Estimates for ideal, clean interfaces

| Compound | Theory | Remark | Work of separation [J/m²] |
|---|---|---|---|
| Zr3Al3C5(0001)/Nb5Ge3(101) stack | ML-r2SCAN+rVV10 | - | 2.77 |
| P42/mnm Ti2N(111) on Pm-3m UO3(110) | ML-r2SCAN+rVV10 | this method failed a lab check: work of separation | 3.38 |
| LaLuO3(100)/AlAs(110) stack | ML-r2SCAN+rVV10 | - | 2.02 |
| Au(110)/NbO(100) stack | ML-r2SCAN+rVV10 | - | 3.28 |
| I4/mmm Pt2Si(100) on Fd-3m ZrW2(100) | ML-r2SCAN+rVV10 | - | 4.62 |
| TiN(001)/VN(110) (rock salt type) interface | ML-r2SCAN+rVV10 | this method has passed no lab check, and failed one on pairs that react | 2.4 |
| TiGe2(111)/LaS(100) stack | ML-r2SCAN+rVV10 | - | 1.43 |
| BaAg5(0001)/Rb2Te(111) stack | ML-r2SCAN+rVV10 | this method failed a lab check: work of separation | 0.54 |
| P63/mmc Tm(10-11) on I4/mmm In(101) | ML-r2SCAN+rVV10 | - | 2.32 |
| tetragonal BaTiO3(100)/AgCuS(010) stack | ML-r2SCAN+rVV10 | - | 0.55 |
| Fm-3m NbN(100) on Cmce P(010) | ML-r2SCAN+rVV10 | this method failed a lab check: work of separation | 1.06 |
| LaZn(100)/Pd(111) stack | ML-r2SCAN+rVV10 | - | 4.12 |
| WC(10-10)/RbHoSe2(11-20) stack | ML-r2SCAN+rVV10 | this method failed a lab check: work of separation | 1.06 |
| In(101)/NbSe2(0001) stack | ML-r2SCAN+rVV10 | - | 0.8 |
| CrN(100)/cubic GeTe(100) stack | ML-r2SCAN+rVV10 | - | 0.82 |
| PtS(101)/Li2CeP2(0001) stack | ML-r2SCAN+rVV10 | - | 1 |